Estimates for ideal, clean interfaces

MAX-phase Ti2AlN(0001)/α2-Ti3Al(20-21) junction by ML-r²SCAN+rVV10 -> ideal work of separation (W_sep) 4.58 J/m²
cubic TmAu(111)/rhombohedral Bi2Te2S(0001) junction by ML-r²SCAN+rVV10 (remark: this method failed a lab check: work of separation) -> ideal work of separation (W_sep) 1.7 J/m²
trigonal germanium dioxide (10-10)/orthorhombic lead(II) oxide (100) junction by ML-r²SCAN+rVV10 -> ideal work of separation (W_sep) 0.84 J/m²
cubic tantalum carbide (100)/trigonal dititanium oxide (01-11) junction by ML-r²SCAN+rVV10 -> ideal work of separation (W_sep) 2.78 J/m²
tetragonal barium hydride iodide (001)/rhombohedral RbSmO2(10-14) junction by ML-r²SCAN+rVV10 -> ideal work of separation (W_sep) 0.23 J/m²
C15 PrMg2(111)/cubic gallium nitride (111)A junction by ML-r²SCAN+rVV10 (remark: this method failed a lab check: work of separation) -> ideal work of separation (W_sep) 3.5 J/m²
tetragonal zirconium trialuminide (001)/rhombohedral calcium cyanamide (01-12) junction by ML-r²SCAN+rVV10 (remark: this method failed a lab check: work of separation) -> ideal work of separation (W_sep) 0.59 J/m²
P63mc MoN(11-20) on Cmc21 Zn2PN3(100) by ML-r²SCAN+rVV10 (remark: this method failed a lab check: work of separation) -> ideal work of separation (W_sep) 2.21 J/m²
hexagonal PtSn(10-10)/L21 Co2FeAl(100) junction by ML-r²SCAN+rVV10 -> ideal work of separation (W_sep) 2.9 J/m²
monoclinic Ni3Sn4(001)/B2 ErMg(110) junction by ML-r²SCAN+rVV10 -> ideal work of separation (W_sep) 2.54 J/m²
I41/a SrWO4(112) on R-3m RbDyO2(10-14) by ML-r²SCAN+rVV10 -> ideal work of separation (W_sep) 0.84 J/m²
Pm-3m AuZn(110) on Pm-3m Sc3InN(110) by ML-r²SCAN+rVV10 -> ideal work of separation (W_sep) 2.54 J/m²
Ama2 Sr2GeSe4(010) on P42/mnm MgF2(100) by ML-r²SCAN+rVV10 -> ideal work of separation (W_sep) 0.45 J/m²
orthorhombic AuSn4(001)/hexagonal dihafnium sulfide (0001) junction by ML-r²SCAN+rVV10 -> ideal work of separation (W_sep) 2.99 J/m²
Nb(110) on HfGeO4(112) (scheelite structure) by ML-r²SCAN+rVV10 (remark: this method failed a lab check: a work of adhesion's change between two substrates) -> separation work 3.09 J/m²
Pm-3m ZrRh3(110) on Cmm2 V2MoO8(010) by ML-r²SCAN+rVV10 (remark: this method failed a lab check: work of separation) -> ideal work of separation (W_sep) 3.06 J/m²